Q: What does ML-DFT-r2SCAN give for orthorhombic CaTaFe (Imma, orthorhombic)?
A: The elastic shear modulus is 36 GPa.

Task: estimate the ML-r²SCAN on a learned potential's paths result for O migration by the vacancy mechanism in CuScOTe (P4/nmm) (charge: -2, path: the easiest).
Answer: migration barrier 1.1 eV

Task: estimate the ML-DFT-r2SCAN result for Mg–K glass (81 at.% Mg and 19 at.% K) (remark: a learned potential made the glass; the modulus is about 15% above a fully relaxed glass's).
Answer: E-modulus 25 GPa

Task: estimate the ML-r²SCAN+rVV10 result for amorphous Ge–Sb–Se–S (59 at.% Ge, 12 at.% Sb, 18 at.% Se and 11 at.% S) (remark: a learned potential made the glass).
Answer: E-modulus 48 GPa

Q: What does ML-DFT-r2SCAN give for W3Au on amorphous ZrO2 (remark: a learned potential made the glass)?
A: The unrelaxed W_sep is 2.0 J/m^2.

Q: What does ML-r²SCAN+rVV10 with HSE06 band edges give for the P6̄m2 ZrTe(112̄0)/P6₃mc GaN(101̄0) interface (remark: this method failed a lab check)?
A: The n-type Schottky barrier height is 0.7 eV.

Q: What does ML-DFT-HSE06 give for the (101̄0) surface plane of hexagonal Y₃AgSiS₇ (P6₃, hexagonal) (from the bulk band edges)?
A: The E_vac − E_VBM is 6.3 eV.

Task: estimate the ML-DFT-r2SCAN result for the (112) surface plane of orthorhombic Ca₂Pd₂Cu (Immm, orthorhombic).
Answer: E_ads of OH (r2SCAN) -1.7 eV